ML-DFT (r2SCAN) gives a neutral vacant Pd site (VPd) in Sr₂Pd₃Bi₃ intermetallic (No. 71) (μ_Pd at the Pd-rich limit) a formation enthalpy of 0.50 eV.

ML-DFT (r2SCAN) gives a neutral vacant W site (VW) in Co₅W₃ intermetallic (No. 65) (μ_W at the W-rich limit) a formation enthalpy of 2.28 eV.

ML-DFT (r2SCAN) predicts that a neutral vacant N site (VN) in BaB₄N₅H (No. 62) (μ_N at the N-rich limit) has a formation enthalpy of 4.88 eV.

ML-DFT (r2SCAN) gives a neutral As vacancy in Pb6SnAs7 (R-3) (As-rich) a formation enthalpy of 0.47 eV.

ML-r²SCAN+rVV10 gives a neutral vacant Ca site (VCa) in BaCaSn intermetallic (No. 62) (μ_Ca at the Ca-rich limit) a formation enthalpy of 2.47 eV.

ML-DFT (r2SCAN) predicts that a neutral vacant Fe site (Va_Fe) in VFePd₄ intermetallic (No. 123) (μ_Fe at the Fe-rich limit) has a formation enthalpy of 1.49 eV.

ML-r²SCAN+D4 gives a neutral O vacancy in AgPt2O6 (P-31m) (O-rich) a formation enthalpy of 1.57 eV.

ML-r²SCAN+rVV10 predicts that a neutral Zn vacancy in Zr3ZnS (Cmcm) (Zn-rich) has a formation enthalpy of 2.27 eV.

ML-DFT (r2SCAN) gives a neutral vacant La site (VLa) in La₃Ru intermetallic (No. 62) (μ_La at the La-rich limit) a formation enthalpy of 1.83 eV.

ML-DFT (r2SCAN) gives a neutral vacant Ir site (VIr) in Cr₂RhIr₅ intermetallic (No. 38) (μ_Ir at the Ir-rich limit) a formation enthalpy of 2.29 eV.

ML-DFT (r2SCAN) gives a neutral vacant vanadium site (Va_V) in V₆Zn₇ intermetallic (No. 166) (μ_V at the V-rich limit) a formation enthalpy of 1.72 eV.

ML-DFT (r2SCAN) predicts that a neutral vacant Pd site (VPd) in BaPd₂In₃ intermetallic (No. 191) (μ_Pd at the Pd-rich limit) has a formation enthalpy of 1.08 eV.

ML-r²SCAN+rVV10 predicts that a neutral vacant O site (VO) in C₂₀H₁₂CuNb₂O₄ (No. 15) (μ_O at the O-rich limit) has a formation enthalpy of 4.67 eV.

ML-DFT (r2SCAN) gives a neutral N vacancy in Ge15C12N4 (I-43m) (N-rich) a formation enthalpy of 2.68 eV.

ML-hybrid DFT (HSE06) predicts that a neutral O vacancy in ScBiO3 (R-3c) (O-rich) has a formation enthalpy of 4.50 eV.

ML-r²SCAN+rVV10 gives a neutral vacant H site (VH) in C₁₀H₁₈Al₂N₂O₁₂ (No. 5) (μ_H at the H-rich limit) a formation enthalpy of 2.15 eV.

ML-r²SCAN+rVV10 predicts that a neutral vacant Ni site (VNi) in nickel platinum telluride (NiPt₂Te₃) (No. 164) (μ_Ni at the Ni-rich limit) has a formation enthalpy of 0.90 eV.

ML-DFT (r2SCAN) predicts that a neutral vacant S site (VS) in gadolinium iron aluminum sulfide (Gd₃FeAlS₇) (No. 173) (μ_S at the S-rich limit) has a formation enthalpy of 3.51 eV.

ML-DFT (r2SCAN) predicts that a neutral vacant Bi site (VBi) in LuZr₂Pt₃Sn₂Bi (No. 44) (μ_Bi at the Bi-rich limit) has a formation enthalpy of 3.99 eV.

ML-DFT (r2SCAN) gives a neutral vacant Ba site (Va_Ba) in barium vanadium sulfide (BaV₁₂S₁₆) (No. 8) (μ_Ba at the Ba-rich limit) a formation enthalpy of 4.70 eV.

ML-r²SCAN+rVV10 gives a neutral vacant O site (VO) in C₃H₅N₃O₈ (No. 36) (μ_O at the O-rich limit) a formation enthalpy of 0.96 eV.

ML-r²SCAN+rVV10 predicts that a neutral vacant Se site (VSe) in Bi₂TeSe₅ (No. 63) (μ_Se at the Se-rich limit) has a formation enthalpy of 0.52 eV.

ML-DFT (r2SCAN) predicts that a neutral F vacancy in SrZn3(BO3)2F2 (P-3) (F-rich) has a formation enthalpy of 5.74 eV.

ML-DFT (r2SCAN) predicts that a neutral vacant Cr site (VCr) in Cr₄Cu₁₅Au₅ intermetallic (No. 65) (μ_Cr at the Cr-rich limit) has a formation enthalpy of 0.89 eV.